monoclinic Ba6OS5 in C2/m, S-site vacancy
functional: ML-HSE06
remark: further charges may be stable
(+1/0) defect level above the top of the valence band: 3.05 eV

triclinic La3Y9Te2O24 in P-1, O interstitial
functional: ML-HSE06
remark: further charges may be stable
(+1/0) defect level above the top of the valence band: 0.93 eV

MgSeO4 in Cmcm, C on O's site
functional: ML-r²SCAN with HSE06 band edges
remark: further charges may be stable
(+1/0) defect level above the top of the valence band: 3.53 eV

monoclinic Ra2Li2LuPaPtO9 in C2/c, Pa antisite on the Ra site
functional: ML-r²SCAN with HSE06 band edges
remark: further charges may be stable
(+1/0) defect level above the top of the valence band: 2.66 eV

cubic Mg6Bi3As in Ia-3, As-site vacancy
functional: ML-DD-RSH-CAM
remark: further charges may be stable
(+1/0) defect level above the top of the valence band: 1.13 eV

α-CaF2, substitutional vanadium impurity at the Ca site
functional: ML-r²SCAN with HSE06 band edges
remark: further charges may be stable
(+1/0) defect level above the top of the valence band: 5.95 eV

RbGaMo2O8 in C2/m, Mo on Ga's site
functional: ML-HSE06
remark: further charges may be stable
(+1/0) defect level above the top of the valence band: 3.11 eV

GaAlSb2 in I-42d, Si on Al's site
functional: ML-DD-RSH-CAM
remark: further charges may be stable
(+1/0) defect level above the top of the valence band: 1.42 eV

orthorhombic La2CdCu2SiSe7 in Pmm2, Si antisite on the Cu site
functional: ML-r²SCAN+rVV10 with HSE06 band edges
remark: further charges may be stable
(+1/0) defect level above the top of the valence band: 1.60 eV

monoclinic RbSr3As2ClO12 in Pm, substitutional Ce impurity at the Sr site
functional: ML-HSE06
remark: further charges may be stable
(+1/0) defect level above the top of the valence band: 4.31 eV

hexagonal ScAl3C3 in P63/mmc, H interstitial defect
functional: ML-DD-RSH-CAM
remark: further charges may be stable
(+1/0) defect level above the top of the valence band: 0.70 eV

monoclinic Al2S3 in Cc, substitutional N impurity at the S site
functional: ML-r²SCAN+rVV10 with HSE06 band edges
remark: further charges may be stable
(+1/0) defect level above the top of the valence band: 0.26 eV

Zn2SnO4 in P4122, F on O's site
functional: ML-r²SCAN with HSE06 band edges
remark: further charges may be stable
(+1/0) defect level above the top of the valence band: 3.25 eV

Ag2Hf4O9 in C2/m, Ta on Hf's site
functional: ML-HSE06
remark: further charges may be stable
(+1/0) defect level above the top of the valence band: 3.16 eV

tetragonal Nb2Cr6MoW2O22 in P42nm, O interstitial
functional: ML-HSE06
remark: further charges may be stable
(+1/0) defect level above the top of the valence band: 0.60 eV

tetragonal Sr4As2O in I4/mmm, substitutional Ca impurity at the Sr site
functional: ML-HSE06
remark: further charges may be stable
(+1/0) defect level above the top of the valence band: 0.01 eV